| Compound | Space group | System | Functional | Remark | Result |
|---|---|---|---|---|---|
| PbTiO3/CaSn0.25Zr0.75O3 interface, (001) orientation, at the in-plane lattice constant of SrTiO3 | - | - | an ML model of a dielectric-dependent hybrid + SOC | this method failed a lab check | CBO (second layer − the first layer) 2.56 eV |
| monoclinic Sc4Se2O3 | C2/m, monoclinic | (20-1) slab | ML-r²SCAN | - | surface energy σ 0.63 J/m² |
| orthorhombic MnTi2CaO6 (manganese titanium calcium oxide) | Immm, orthorhombic | - | ML-r²SCAN+U and HSE06 | - | high-frequency relative permittivity 5.37 |
| P21/c XeF3(10-1) on Fm-3m SrCl2(110) | - | - | ML-r²SCAN+rVV10 with HSE06 band edges | - | VBO (film − the substrate) -1.19 eV |
| tetragonal YNi12B5P3 | I4/mmm, tetragonal | - | ML-r²SCAN, quasi-harmonic to first order | - | average linear CTE at room temperature (r2SCAN) 9.8 ppm/°C |
| tetragonal Ca-La-In compound Ca3LaIn4 | P4/mmm, tetragonal | (111) slab | ML-r²SCAN | - | surface energy σ 0.79 J/m² |
| rhombohedral Lu2CBr2 | R-3m, rhombohedral | - | ML-r²SCAN and r²SCAN+rVV10 | - | static dielectric constant 21.4 |
| Ni(AsF6)2 | P-1 | - | ML-r²SCAN+rVV10 and HSE06 | - | high-frequency relative permittivity 2.15 |
| SiTe2Pb3I6 | P2 | - | ML-r²SCAN | - | heat of formation -0.52 eV/atom |
| β-Ga0.5Al1.5O3/β-In0.25Al0.75GaO3 interface, (010) orientation, at the in-plane lattice constant of β-Al1.5Ga0.5O3 | - | - | an ML model of a dielectric-dependent hybrid + SOC | this method failed a lab check | CBO (second layer − the first layer) -1.12 eV |
| amorphous Sn66Hf26Bi8 oxide | - | - | ML-r²SCAN | a learned potential made the glass | DC dielectric constant 16.3 |
| triclinic K2ZrO2(O2) | P-1, triclinic | - | ML-r²SCAN | - | electron effective mass m* 1.92 m₀ |
| DyPS4 | I41/acd, No. 142 | iridium substituting for dysprosium | ML-r²SCAN with HSE06 band edges | further charges may be stable; 4f levels left out | acceptor ionization energy (1−/0) 1.78 eV |
| Bi2ZnVO6 | Cm | - | ML-r²SCAN | - | high-frequency relative permittivity 5.75 |
| Im-3m Mo(110) on R-3 CrCl3(0001) | - | - | ML-r²SCAN+rVV10 with HSE06 band edges | this method failed a lab check | Schottky barrier height for electrons 0.95 eV |
| orthorhombic ZnCoCuSb2Pd9 | Amm2, orthorhombic | - | ML-r²SCAN | - | free-carrier plasma frequency 3.39 eV |
| monoclinic Sr2LaSbO6 | P21/c, monoclinic | at 300 K | ML-r²SCAN | - | lattice contribution to thermal conductivity in the isotopically pure limit 2.22 W/(m K) |
| Ca2Sc3AsPd9Rh3 | I4/mmm | - | ML-LDA | - | bulk modulus B 156 GPa |
| orthorhombic ZnBe2S3 (zinc beryllium sulfide) | Fdd2, orthorhombic | at 300 K | ML-r²SCAN+rVV10 | - | lattice contribution to thermal conductivity in the isotopically pure limit 20.8 W/(m K) |
| Ta3Sr on amorphous Al2O3 | - | - | ML-r²SCAN | a learned potential made the glass | ideal work of separation with unrelaxed surfaces 2.12 J/m² |
| cubic Sr6CeO8 (strontium cerium oxide) | Fm-3m, cubic | - | ML-r²SCAN | - | high-frequency relative permittivity 3.43 |
| monoclinic RaB2Si2O8 | C2/c, monoclinic | - | ML-HSE | - | high-frequency relative permittivity 2.71 |
| tetragonal HoOI | P4/nmm, tetragonal | - | ML-r²SCAN | - | κL (avg., isotopically pure, 300 K, r2SCAN-BTE) 5.1 W/(m K) |
| amorphous SiO2/HfO2 with a dipole layer of U oxide (10.9×10¹⁴ cations/cm²) | - | - | ML-r²SCAN | a learned potential made the glass; this method failed a lab check; the HfO2 is largely crystalline | ΔVT -0.257 V |
| tetragonal lithium metaborate | - | Be-for-B substitution (Be_B), in the growth that favours it most | ML-r²SCAN with HSE06 band edges | further charges may be stable | defect formation energy E^f for a mid-gap Fermi level -1.09 eV |
| glassy boron aluminum magnesium silicon oxynitride (B0.54Al0.28Mg0.13Si0.05O1.232N0.152) | - | - | ML-r²SCAN+rVV10 | a learned potential made the glass | mass density (ρ) 2.42 g cm⁻³ |
| MgO2H2(0001)/Ba2NF(01-12) interface, lattice match 3 | - | - | ML-r²SCAN+rVV10 | this method failed a lab check | work of separation W_sep 0.58 J/m² |
| In0.4375Ga0.5625As0.625P0.375/Ga0.4375In0.5625As interface, (001) orientation, at the in-plane lattice constant of GaAs | - | - | ML-HSE06 + SOC | this method failed a lab check | VBO (first layer − the second layer) -0.26 eV |
| monoclinic Ca2Ti3O8 (calcium titanium oxide) | C2/m, monoclinic | (100) slab | an ML model of the study of adsorption in HSE06 (starting from r²SCAN's structures) | - | CO adsorption energy (HSE06) -0.34 eV |
| Sr4Mn3FeSi8O24 | P1 | - | ML-r²SCAN+U | - | predicted VBM–CBM gap 2.48 eV |
| Mn3Re2Ge | C2/m | neutral Mn vacancy, Mn-rich | ML-r²SCAN | - | defect formation enthalpy ΔHf 1.28 eV |
| CsAuS | Pmma | (011) surface, from the bulk band edges | ML-HSE | - | VBM depth below vacuum 4.29 eV |